Machine-learning estimates, not calculations

* tetragonal Ir3Si (101)/tetragonal MnIr (110) stack: estimated r2SCAN+rVV10 ideal work of separation (W_sep) 4.99 J/m²
* rhombohedral NaRhO2 (10-14)/orthorhombic AlO2H (100) stack: estimated r2SCAN+rVV10 ideal work of separation (W_sep) 0.78 J/m²
* monoclinic CuAl (11-2)/rutile-type IrO2 (100) stack: estimated r2SCAN+rVV10 ideal work of separation (W_sep) 4.78 J/m²
* rhombohedral NiS (11-20)/tetragonal Ta3B2 (100) stack: estimated r2SCAN+rVV10 ideal work of separation (W_sep) 3.32 J/m²
* Fm-3m LaMg3(111) on Im-3m Li(110): estimated r2SCAN+rVV10 ideal work of separation (W_sep) 1.21 J/m²
* 4H SiC (11-20)/orthorhombic perovskite YScO3 (110) stack: estimated r2SCAN+rVV10 ideal work of separation (W_sep) 2.86 J/m²
* Ag (001) in contact with rock salt-structured TaC (110): estimated r2SCAN+rVV10 (remark: this method has passed no lab check, and failed one on pairs that react) separation work 2.5 J/m²
* Fd-3m LaNi2(100) on Pmc21 AlGaN2(010) [wurtzite (10-10)]: estimated r2SCAN+rVV10 (remark: this method failed a lab check: work of separation) ideal work of separation (W_sep) 2.64 J/m²
* cubic TbHg (110)/orthorhombic Ta5B6 (010) stack: estimated r2SCAN+rVV10 ideal work of separation (W_sep) 3.23 J/m²
* TaN (11-20) (P-62m)/hexagonal Ta4AlC3 (0001) stack: estimated r2SCAN+rVV10 ideal work of separation (W_sep) 4.38 J/m²
* Pnma CoB(001) on P63/mmc Ho(0001): estimated r2SCAN+rVV10 ideal work of separation (W_sep) 4.1 J/m²
* P4/mmm FeNi(001) on Fd-3m LaRu2(110): estimated r2SCAN+rVV10 ideal work of separation (W_sep) 3.96 J/m²
* P42/mnm IrO2(100) on Fm-3m Ag(100): estimated r2SCAN+rVV10 ideal work of separation (W_sep) 1.46 J/m²
* body-centered cubic Ta (100)/orthorhombic LiC (101) stack: estimated r2SCAN+rVV10 (remark: this method failed a lab check: work of separation) ideal work of separation (W_sep) 2.58 J/m²
* CaF2-type NiSi2 (111)/trigonal SiTe2 (01-11) stack: estimated r2SCAN+rVV10 ideal work of separation (W_sep) 0.89 J/m²
* Al (001) in contact with rock salt-structured KCl (001): estimated r2SCAN+rVV10 (remark: this method failed a lab check: a work of adhesion's change between two substrates) separation work 0.27 J/m²
* cubic Sc3InN (111)/hexagonal ZnO (0001)A stack: estimated r2SCAN+rVV10 (remark: this method failed a lab check: work of separation) ideal work of separation (W_sep) 4.74 J/m²
* orthorhombic WP2 (111)/rhombohedral RbErS2 (10-14) stack: estimated r2SCAN+rVV10 (remark: this method failed a lab check: work of separation) ideal work of separation (W_sep) 0.98 J/m²
* hexagonal Cd (10-11)/hexagonal BaAgP (10-10) stack: estimated r2SCAN+rVV10 (remark: this method failed a lab check: work of separation) ideal work of separation (W_sep) 1.17 J/m²
* CoAl (110) in contact with wolframite-structured MgWO4 (−111): estimated r2SCAN+rVV10 (remark: this method failed a lab check: a work of adhesion's change between two substrates) separation work 1.14 J/m²
* hexagonal MoS2 (0001)/tetragonal CuAlSe2 (101) stack: estimated r2SCAN+rVV10 ideal work of separation (W_sep) 0.23 J/m²
* hexagonal SrPd5 (0001)/orthorhombic Al2TiO5 (010) stack: estimated r2SCAN+rVV10 (remark: this method failed a lab check: work of separation) ideal work of separation (W_sep) 1.22 J/m²
* CrB-type TaB (010)/ε-GaSe (0001) stack: estimated r2SCAN+rVV10 (remark: this method failed a lab check: work of separation) ideal work of separation (W_sep) 1.73 J/m²
* body-centered cubic V (110)/tetragonal MgF2 (110) stack: estimated r2SCAN+rVV10 (remark: this method failed a lab check: work of separation) ideal work of separation (W_sep) 0.93 J/m²
* FeSi-type PdGa (100)/rhombohedral KErS2 (0001) stack: estimated r2SCAN+rVV10 (remark: this method failed a lab check: work of separation) ideal work of separation (W_sep) 0.35 J/m²
* P6/mmm NbAu2(11-20) on Pa-3 CuS2(100): estimated r2SCAN+rVV10 ideal work of separation (W_sep) 2.22 J/m²
* hexagonal Mg (0001)/hexagonal Na3P (0001) stack: estimated r2SCAN+rVV10 (remark: this method failed a lab check: work of separation) ideal work of separation (W_sep) 0.45 J/m²
* Al (001) in contact with Co2Si-structured Ni2Si (100): estimated r2SCAN+rVV10 (remark: this method has passed no lab check, and failed one on pairs that react) separation work 3.1 J/m²
* cubic Laves phase NdMg2 (110)/tetragonal CoSn2 (101) stack: estimated r2SCAN+rVV10 ideal work of separation (W_sep) 2.21 J/m²
* B1 HoAs (100)/orthorhombic Ba3P4 (110) stack: estimated r2SCAN+rVV10 (remark: this method failed a lab check: work of separation) ideal work of separation (W_sep) 0.64 J/m²
* rhombohedral MoB2 (10-11)/hexagonal WC (10-10) stack: estimated r2SCAN+rVV10 ideal work of separation (W_sep) 5.82 J/m²
* ζ-Fe2N-type W2C (010)/CsCl-type ErMg (110) stack: estimated r2SCAN+rVV10 ideal work of separation (W_sep) 3.92 J/m²